Surrogate-model predictions

formula  symmetry  case  theory  remark  result
4H-SiC  P63mc  lithium on the carbon site next to titanium at a carbon site  estimated HSE06  shallow levels aren't counted  +3/+2 charge-state transition energy above the VBM 0.04 eV
rutile SnO2  -  S on O's site next to Y on Sn's site  ML-estimated HSE06  shallow levels aren't counted  +5/+3 level, VBM-referenced 1.07 eV
hexagonal La2O3  -  carbon in place of one oxygen atom next to fluorine replacing an oxygen atom  ML-estimated HSE06  shallow levels aren't counted  energy of the +3/+1 transition above the valence band top 2.86 eV
hafnon (HfSiO4)  -  1NN complex of an extra Fe atom between lattice sites with a single N interstitial  surrogate HSE06  shallow levels aren't counted  position of the -3/-4 level above the VBM 7.23 eV
rutile GeO2  P42/mnm  Fe on Ge's site next to interstitial C  ML-HSE06  shallow levels aren't counted  +3/+1 thermodynamic level (from VBM) 1.84 eV
wurtzite GaN  P63mc  extra, interstitial beryllium atom next to a nitrogen atom at an interstitial site  estimated HSE06  shallow levels aren't counted  position of the +2/+1 level above the VBM 0.95 eV
Hf0.5Zr0.5O2 in hafnia's polar orthorhombic form, with Hf and Zr in alternate (001) planes  -  Zn-on-Zr substitution paired with Zr substituting for Hf at nearest-neighbour distance  surrogate HSE06  shallow levels aren't counted  position of the -1/-2 level above the VBM 1.23 eV
bixbyite Y2O3  -  Li interstitial adjacent to one Na atom in an interstitial position  ML-HSE06  shallow levels aren't counted  0/-1 thermodynamic level (from VBM) 5.64 eV
MgO  Fm-3m  interstitial H directly beside an interstitial H atom  ML-estimated HSE06  shallow levels aren't counted  ε(0/-2) − E_V 5.98 eV
monoclinic HfO2  P21/c  Ta_Hf-Cu_i complex  ML-estimated HSE06  shallow levels aren't counted  thermodynamic +1/0 level above the valence band 4.68 eV
diamond cubic Si  Fd-3m  one F atom in place of a host Si atom adjacent to Pd substituting for Si  ML-estimated HSE06  shallow levels aren't counted  energy of the +1/0 transition above the valence band top 0.64 eV
orthorhombic Si2N2O  -  extra, interstitial nitrogen atom beside substitutional nitrogen on the oxygen sublattice  ML-estimated HSE06  shallow levels aren't counted  energy of the -1/-2 transition above the valence band top 3.93 eV